| formula | symmetry | case | theory | remark | result |
|---|---|---|---|---|---|
| GaAs1−xPx (x = 0.375)/InxGa1−xP (x = 0.75) heterostructure on a (001) InP substrate | - | - | ML-HSE06 + SOC | this method failed a lab check | Ec(In0.75Ga0.25P) - Ec(GaAs0.625P0.375) -0.03 eV |
| Fe4Rh5Pt(102) slab | P4/mmm, no. 123 | - | ML-r²SCAN | - | work function φ 4.69 eV |
| LiVS2 (lithium vanadium disulfide) | P63/mmc, no. 194 | substitutional bromine impurity at the sulfur site, in the growth that favours it most | ML-r2SCAN with HSE06 band edges | further charges may be stable | formation energy for EF in the middle of the band gap 1.32 eV |
| zircon-type neodymium vanadate | - | - | ML-r²SCAN | - | isotopically pure average lattice thermal conductivity at 300 K (r2SCAN, BTE) 9.0 W/m-K |
| LuS2(011) slab | P21/c, no. 14 | - | ML-r2SCAN+rVV10 | - | ionization energy 5.61 eV |
| nowackiite (Cu6Zn3As4S12) | - | substitutional nitrogen impurity at the sulfur site | ML-r2SCAN with HSE06 band edges | further charges may be stable | (0/−) defect level above the top of the valence band 0.05 eV |
| P63/mmc MoSe2(0001) on Fm-3m Na2Se(110) | - | - | ML-r2SCAN+rVV10 with HSE06 band edges | - | Ev(MoSe2) - Ev(Na2Se) 0.23 eV |
| YF3 (yttrium trifluoride) | Pnma, no. 62 | substitutional selenium impurity at the fluorine site | ML-HSE06 | further charges may be stable | (+/0) defect level above the top of the valence band 3.85 eV |
| Y3HfC2 | P-3m1, no. 164 | - | ML-r²SCAN | without LO-TO splitting | top zone-centre optical mode 526 cm^-1 |
| Y4BiTe2Se | P2/m, no. 10 | - | ML-r2SCAN+rVV10 | - | ΔHf -1.59 eV/atom |
| In0.3125Al0.3125Ga0.375N/InxGa1−xN (x = 0.0625) heterostructure on a (10−10) Al0.1875Ga0.8125N substrate | - | - | ML-HSE06 + SOC | this method failed a lab check | Ec(In0.0625Ga0.9375N) - Ec(In0.3125Al0.3125Ga0.375N) 0.31 eV |
| La4Si4SnAu | C2/m, no. 12 | - | ML-r²SCAN | - | plasma frequency ωp 2.22 eV |
| La8Au2Si | P21, no. 4 | - | ML-r²SCAN | - | plasma frequency ωp 1.57 eV |
| CaSc6SiAsSe5 | Amm2 | - | ML-r²SCAN | - | bulk modulus 78 GPa |
| Fe(110) on CaWO4(001) (scheelite structure) | - | - | ML-r2SCAN+rVV10 | this method failed a lab check | interfacial cleavage energy 1.12 J m⁻² |
| amorphous Ti0.6Y0.4O1.8/Si gate stack | - | - | ML-r2SCAN with hybrid band edges | a learned potential made the glass; this method failed a lab check | conduction-band offset ΔEc (Ti0.6Y0.4O1.8 minus Si) 0.58 eV |
| Mg2CdZnS4 | I-42m | Al on Zn's site | ML-r2SCAN with HSE06 band edges | further charges may be stable | (+/0) defect level above the top of the valence band 3.41 eV |
| tetragonal CuAlSe2(101)/tetragonal HgCdTe2(100) [zincblende (110)], coincidence cell 4 | - | - | ML-r2SCAN+rVV10 with HSE06 band edges | - | Ev(CuAlSe2) - Ev(HgCdTe2) -0.38 eV |
| C14H17ClO3S | P21, no. 4 | - | ML-r2SCAN+rVV10 | - | effective mass of electrons 7.4 m_0 |
| cubic RuS2(100)/tetragonal CuGaS2(101) | - | - | ML-r2SCAN+rVV10 with HSE06 band edges | - | Ev(RuS2) - Ev(CuGaS2) -0.48 eV |
| Ba2AlSn2 | C2/m, no. 12 | interchange of one Al atom and one Sn atom, charge: 0 | ML-r²SCAN | - | site-exchange energy for two neighboring atoms 0.18 eV |
| β-Al0.5In0.25Ga1.25O3/β-Al1.25In0.25Ga0.5O3 heterostructure on a (−201) β-AlIn0.25Ga0.75O3 substrate | - | - | an ML model of a dielectric-dependent hybrid + SOC | this method failed a lab check | Ev(β-Al0.5In0.25Ga1.25O3) - Ev(β-Al1.25In0.25Ga0.5O3) 0.28 eV |
| Zr2Si33Ru5 | P63, no. 173 | - | ML-r²SCAN | without LO-TO splitting | top zone-centre optical mode 494 cm^-1 |
| Zr (zirconium) | P63/mmc, no. 194 | dilute Mn impurity | ML-r²SCAN | - | enthalpy of solution from the pure element 0.36 eV |
| GeSi | F-43m, no. 216 | substitutional gallium impurity at the germanium site | ML-r2SCAN with HSE06 band edges | further charges may be stable | (0/−) defect level above the top of the valence band 0.03 eV |
| SrWO4 (strontium tungstate) | C2/m, no. 12 | (110) surface plane | ML-r²SCAN | - | ionization energy 6.72 eV |
| Mo2B on 6H-SiC(000-1) | - | - | ML-r2SCAN with HSE06 band edges | this method failed a lab check | electron injection barrier 1.24 eV |
| hexagonal BN(0001)/Zr2P2S(0001) [P63/mmc] | - | - | ML-r2SCAN+rVV10 with HSE06 band edges | - | Ev(BN) - Ev(Zr2P2S) -0.96 eV |
| W3Ti/amorphous HfSiO4 interface | - | - | ML-r²SCAN | a learned potential made the glass | work of separation W_sep without relaxation 2.27 J m⁻² |
| CdSe/GaP heterostructure on a (001) InP substrate | - | - | ML-HSE06 + SOC | this method failed a lab check | Ec(GaP) - Ec(CdSe) 0.41 eV |
| rhombohedral perovskite-structured LaAlO3(10−14)–Hf(0001) interface | - | - | ML-r2SCAN+rVV10 with HSE06 band edges | - | electron injection barrier 0.92 eV |
| orthorhombic perovskite-structured NaTaO3(120)–Al(111) interface | - | - | ML-r2SCAN+rVV10 with HSE06 band edges | - | electron injection barrier -0.17 eV |